Estimated by a model fitted to DFT

surrogate HSE06 hybrid DFT run on alpha-SnO (#129), Ti-Ti pair (Ti_Sn–Ti_Sn) finished: binding energy (energy released on pairing) for Ti_Sn⁰ + Ti_Sn⁰ → (Ti_Sn-Ti_Sn)⁰ = -0.01 eV
ML-predicted HSE06 hybrid DFT run on polar orthorhombic HfO₂ (#29), In-H pair (In_Hf–Hᵢ) finished: binding energy (energy released on pairing) for In_Hf⁰ + Hᵢ⁺ → (In_Hf-Hᵢ)⁺ = 0.19 eV
ML-predicted r2SCAN meta-GGA run on CaF2 (Fm-3m), Sn migration by the vacancy mechanism, fluorite-type, on Ca's site, paired with a vacancy of Ca, charge -2 finished: migration barrier = 2.06 eV
ML-predicted HSE06 hybrid DFT run on m-ZrO₂, Si-Fe pair (Si_Zr–Feᵢ) finished: binding energy (energy released on pairing) for neutral pair from neutral constituents = 0.98 eV
estimated HSE06 hybrid DFT run on hexagonal La₂O₃ (#164), Se-Sn pair (Se_O–Sn_La) finished: binding energy (energy released on pairing) for neutral pair from neutral constituents = 0.94 eV
ML-predicted HSE06 hybrid DFT run on cubic In₂O₃, Mg-Nb pair (Mg_In–Nb_In) (remark: shallow levels aren't counted) finished: transition level ε(+/2+) measured from the VBM = 0.14 eV
estimated r2SCAN meta-GGA run on garnet Y₃Al₅O₁₂ (#230), Cᵢ migration, neutral charge state finished: migration barrier = 1.7 eV
ML-HSE06 hybrid DFT run on periclase (MgO), complex of a native Mg interstitial and vanadium in an interstitial position (remark: shallow levels aren't counted) finished: transition level ε(4+/5+) measured from the VBM = 1.68 eV
surrogate HSE06 hybrid DFT run on rhombohedral LaAlO3 (R-3c), Fe on Al's site next to Ge on La's site (remark: shallow levels aren't counted) finished: transition level ε(2−/0) measured down from the CBM = 1.67 eV
surrogate HSE06 hybrid DFT run on HfSiO₄ (#141), B-Sr pair (B_Hf–Sr_Hf) finished: binding energy (energy released on pairing) for B_Hf²⁻ + Sr_Hf²⁻ → (B_Hf-Sr_Hf)⁴⁻ = -0.76 eV
ML-estimated HSE06 hybrid DFT run on InGaZnO₄ (#10), indium divacancy (V_In–V_In), compositionally ordered alloy finished: binding energy (energy released on pairing) for V_In⁰ + V_In⁰ → (V_In-V_In)⁰ = 1.3 eV
ML-r2SCAN meta-GGA run on anatase TiO₂ (#141), Fᵢ migration, 1+ charge state finished: migration barrier = 1.58 eV
ML-estimated HSE06 hybrid DFT run on 4H-SiC (#186), Bi-Cl pair (Bi_C–Cl_C) finished: binding energy (energy released on pairing) for Bi_C⁻ + Cl_C⁺ → (Bi_C-Cl_C)⁰ = 0.86 eV
estimated r2SCAN meta-GGA run on wurtzite AlN (#186), Cᵢ migration, 4+ charge state finished: migration barrier = 2 eV
ML-predicted r2SCAN meta-GGA run on zinc-blende ZnSe (#216), migration of the Sn_Zn–V_Zn pair, 2- charge state finished: migration barrier = 1.57 eV
estimated HSE06 hybrid DFT run on zinc-blende InP (F-43m), Fe on In's site next to interstitial Ni (remark: shallow levels aren't counted) finished: transition level ε(0/+) measured from the VBM = 0.65 eV
ML-HSE06 hybrid DFT run on zinc-blende GaP, Ca-N pair (Ca_Ga–Nᵢ) finished: binding energy (energy released on pairing) for Ca_Ga⁻ + Nᵢ⁻ → (Ca_Ga-Nᵢ)²⁻ = -0.15 eV
ML-estimated HSE06 hybrid DFT run on cubic Y₂O₃ (#206), F-In pair (F_O–In_Y) finished: binding energy (energy released on pairing) for neutral pair from neutral constituents = 0.49 eV
surrogate HSE06 hybrid DFT run on monoclinic Ga₂O₃, Cl-K pair (Cl_O–Kᵢ) finished: binding energy (energy released on pairing) for Fermi level at the host's own trapped hole's level = -0.37 eV
ML-HSE06 hybrid DFT run on wurtzite BeO (P63mc), P on O's site next to interstitial N (remark: shallow levels aren't counted) finished: transition level ε(+/2+) measured from the VBM = 2.24 eV
ML-predicted HSE06 hybrid DFT run on cubic BAs, Al-N pair (Al_B–Nᵢ) (remark: shallow levels aren't counted) finished: transition level ε(−/0) measured from the VBM = 0.7 eV
ML-estimated HSE06 hybrid DFT run on zinc-blende GaSb (F-43m), interstitial Cr next to interstitial N finished: binding energy (energy released on pairing) for neutral pair from neutral constituents = 1.4 eV
ML-estimated HSE06 hybrid DFT run on zinc-blende SiGe, Au-F pair (Au_Ge–F_Ge), compositionally ordered alloy finished: binding energy (energy released on pairing) for Au_Ge⁻ + F_Ge⁻ → (Au_Ge-F_Ge)²⁻ = 1.06 eV
ML-estimated r2SCAN meta-GGA run on bulk 2H-MoS₂ (#194), interstitial vanadium diffusion, 1+ charge state finished: migration barrier = 1.19 eV
ML-estimated HSE06 hybrid DFT run on wurtzite GaN (#186), Fe-La pair (Fe_Ga–La_Ga) (remark: shallow levels aren't counted) finished: transition level ε(−/0) measured down from the CBM = 0.5 eV
estimated HSE06 hybrid DFT run on sphalerite-type CdTe, C-H pair (Cᵢ–Hᵢ) finished: binding energy (energy released on pairing) for Cᵢ⁰ + Hᵢ⁺ → (Cᵢ-Hᵢ)⁺ = 0.98 eV
estimated HSE06 hybrid DFT run on theta-Al₂O₃, C-vacancy pair (C_O–V_O) (remark: shallow levels aren't counted) finished: transition level ε(+/2+) measured from the VBM = 2.49 eV
ML-HSE06 hybrid DFT run on Si₂N₂O (#36), Cl-S pair (Cl_O–S_O) finished: binding energy (energy released on pairing) for Cl_O⁺ + S_O⁺ → (Cl_O-S_O)²⁺ = -0.35 eV
estimated HSE06 hybrid DFT run on CuAu-I ordered InGaAs₂ (#115), Cl-F pair (Cl_As–F_As), compositionally ordered alloy finished: binding energy (energy released on pairing) for Cl_As²⁺ + F_As⁰ → (Cl_As-F_As)²⁺ = 0.7 eV
ML-estimated HSE06 hybrid DFT run on HfZrO4 (Pc), C on O's site next to Na on Hf's site, an ordered alloy finished: binding energy (energy released on pairing) for neutral pair from neutral constituents = 7.49 eV
ML-estimated HSE06 hybrid DFT run on β-Si₃N₄ (#176), Sn-vacancy pair (Sn_Si–V_Si) (remark: shallow levels aren't counted) finished: transition level ε(3−/2−) measured from the VBM = 3.24 eV
ML-estimated HSE06 hybrid DFT run on diamond-cubic Ge (Fd-3m), C on Ge's site next to vanadium (V, which isn't a vacancy) on Ge's site finished: binding energy (energy released on pairing) for Fermi level at the conduction band minimum = 0.47 eV